Estimated by a model fitted to DFT

Calculations on Hf on Ga's site next to a vacancy of N in wurtzite GaN (P63mc) with ML-estimated HSE yield an E_b (p-type limit, E_F = E_v, positive means attraction) of -1.43 eV.
Calculations on Sc substituting for Si paired with Al substituting for Si in beta-N4Si3 with ML-estimated HSE yield an E_b (Al_Si× + Sc_Si× ⇌ (Al_Si–Sc_Si)×, positive means attraction) of 0.38 eV.
Calculations on the F interstitial paired with B substituting for C in 4H-CSi (P63mc) with surrogate HSE yield an E_b (neutral pair from neutral constituents, positive means attraction) of 3.18 eV.
Calculations on Zn substituting for Si paired with C substituting for O in hafnon (HfO4Si) with estimated HSE yield an E_b (C_O•••••• + Zn_Si′′ ⇌ (C_O–Zn_Si)••••, positive means attraction) of 4.84 eV.
Calculations on Zn substituting for Al paired with W substituting for Al in wurtzite AlN with surrogate HSE yield an E_b (neutral pair from neutral constituents, positive means attraction) of 3.64 eV.
With ML-estimated HSE, we obtain for the vanadium interstitial paired with Ca substituting for Zr in monoclinic O2Zr (P21/c) an E_b (neutral pair from neutral constituents, positive means attraction) of 6.03 eV.
Calculations on the N interstitial paired with the Cr interstitial in α-Al2O3 with ML-predicted HSE yield an E_b (Cr_i•• + N_i• ⇌ (Cr_i–N_i)•••, positive means attraction) of 0.33 eV.
With ML-HSE, we obtain for the Ni interstitial paired with Se substituting for O in monoclinic HfO2 an E_b (neutral pair from neutral constituents, positive means attraction) of 0.61 eV.
With ML-predicted HSE, we obtain for the Cu interstitial paired with P substituting for Si in alpha-quartz O2Si (P3221) an E_b (p-type limit, E_F = E_v, positive means attraction) of -2.03 eV.
With estimated HSE, we obtain for an In-site vacancy paired with B substituting for In in cubic InP (F-43m) an E_b (B_In× + V_In′ ⇌ (B_In–V_In)′, positive means attraction) of 0.2 eV.
With surrogate HSE, we obtain for Nb substituting for Mo paired with Ag substituting for Mo in molybdenite (MoS2) (P63/mmc) an E_b (Ag_Mo× + Nb_Mo′ ⇌ (Ag_Mo–Nb_Mo)′, positive means attraction) of 0.09 eV.
With estimated HSE, we obtain for Sn substituting for Ti paired with Sn substituting for Ti in rutile O2Ti (P42/mnm) an E_b (neutral pair from neutral constituents, positive means attraction) of -0.14 eV.